Within ML-r2SCAN meta-GGA, SrTiIrO6 (strontium titanium iridium oxide) in P312, No. 149 (temp. 300 K) is found to have a lattice thermal conductivity κ_pure of isotopically pure material of 3.9 W/m-K. Within ML-r²SCAN+rVV10, S3Te2 in P2_1/c, No. 14 (temperature: 300) is found to have a Tr(κL)/3 of the isotopically pure material at room temperature (BTE, r2SCAN functional) of 1.24 W/m-K. Ba3Gd6Cd2O14 (barium gadolinium cadmium oxide) in Pnma, No. 62 (temp. 300 K) was studied in ML-r2SCAN meta-GGA, where its lattice thermal conductivity κ_pure of isotopically pure material equals 2.00 W/m-K. Ge2MgS2 in P-3m1, No. 164 (temperature: 300) was studied in ML-r2SCAN meta-GGA, where its Tr(κL)/3 of the isotopically pure material at room temperature (BTE, r2SCAN functional) equals 7.9 W/m-K. As3GdLa2Mg3O15 in C2/c, No. 15 (temp. 300 K) was studied in ML-r2SCAN meta-GGA, where its lattice thermal conductivity κ_pure of isotopically pure material equals 2.37 W/m-K. Within ML-r2SCAN meta-GGA, FHSr in P4/nmm, No. 129 (temp. 300 K) is found to have a lattice thermal conductivity κ_pure of isotopically pure material of 7.0 W/m-K. LaZn2NbN4 (lanthanum zinc niobium nitride) in C2/c, No. 15 (temp. 300 K) was studied in ML-r2SCAN meta-GGA, where its lattice thermal conductivity κ_pure of isotopically pure material equals 3.13 W/m-K. Sr2LaScO5 (strontium lanthanum scandium oxide) in P2_12_12_1, No. 19 was studied in ML-r2SCAN meta-GGA, where its Tr(κL)/3 of the isotopically pure material at room temperature (BTE, r2SCAN functional) equals 2.00 W/m-K. Within ML-r²SCAN+rVV10, Sn2(PO4)Cl in Ama2 (at 300 K) is found to have a lattice thermal conductivity κ_pure of isotopically pure material of 1.01 W/m-K. BaAgBiTe3 (barium silver bismuth telluride) in P2_1/m, No. 11 (temp. 300 K) was studied in ML-r²SCAN+rVV10, where its lattice thermal conductivity κ_pure of isotopically pure material equals 0.81 W/m-K. KNa2O4P in Pmn2_1, No. 31 (temperature: 300) was studied in ML-r2SCAN meta-GGA, where its Tr(κL)/3 of the isotopically pure material at room temperature (BTE, r2SCAN functional) equals 1.58 W/m-K. Within ML-r2SCAN meta-GGA, Be2GeN4Sn in I-4, No. 82 (temperature: 300) is found to have a Tr(κL)/3 of the isotopically pure material at room temperature (BTE, r2SCAN functional) of 45 W/m-K. LaOPZn in P4/nmm, No. 129 (temperature: 300) was studied in ML-r2SCAN meta-GGA, where its Tr(κL)/3 of the isotopically pure material at room temperature (BTE, r2SCAN functional) equals 8.4 W/m-K. Within ML-r2SCAN meta-GGA, GeBO3 in Cm is found to have a Tr(κL)/3 of the isotopically pure material at room temperature (BTE, r2SCAN functional) of 4.2 W/m-K. scheelite-type F4SrZn (temperature: 300) was studied in ML-r²SCAN+rVV10, where its Tr(κL)/3 of the isotopically pure material at room temperature (BTE, r2SCAN functional) equals 1.77 W/m-K. Within ML-r2SCAN meta-GGA, BiGa2Se4 in C2/c (temperature: 300) is found to have a Tr(κL)/3 of the isotopically pure material at room temperature (BTE, r2SCAN functional) of 1.55 W/m-K. Within ML-r2SCAN meta-GGA, Be5S4Se in I-4, No. 82 (temperature: 300) is found to have a Tr(κL)/3 of the isotopically pure material at room temperature (BTE, r2SCAN functional) of 75 W/m-K. Sr2TiO4 (strontium titanium oxide) in I4/mmm, No. 139 (temperature: 300) was studied in ML-r2SCAN meta-GGA, where its Tr(κL)/3 of the isotopically pure material at room temperature (BTE, r2SCAN functional) equals 6.0 W/m-K. In2AlZrO6 (indium aluminum zirconium oxide) in R3, No. 146 (temp. 300 K) was studied in ML-r²SCAN+U, where its lattice thermal conductivity κ_pure of isotopically pure material equals 5.2 W/m-K. Within ML-r²SCAN+rVV10, AgSnTe4VZn in I-4, No. 82 (temperature: 300) is found to have a Tr(κL)/3 of the isotopically pure material at room temperature (BTE, r2SCAN functional) of 1.06 W/m-K. Ca3ZnTiO6 (calcium zinc titanium oxide) in R-3c, No. 167 (temp. 300 K) was studied in ML-r²SCAN+U, where its lattice thermal conductivity κ_pure of isotopically pure material equals 2.44 W/m-K. Within ML-r²SCAN+rVV10, K2NaInAs2 (potassium sodium indium arsenide) in Ibam, No. 72 (temperature: 300) is found to have a Tr(κL)/3 of the isotopically pure material at room temperature (BTE, r2SCAN functional) of 1.61 W/m-K. Ag6Bi4Cd3S3Te9 in R3, No. 146 (temperature: 300) was studied in ML-r2SCAN meta-GGA, where its Tr(κL)/3 of the isotopically pure material at room temperature (BTE, r2SCAN functional) equals 0.39 W/m-K. Na2PdSe2 (sodium palladium selenide) in Cmc2_1, No. 36 was studied in ML-r2SCAN meta-GGA, where its Tr(κL)/3 of the isotopically pure material at room temperature (BTE, r2SCAN functional) equals 1.70 W/m-K.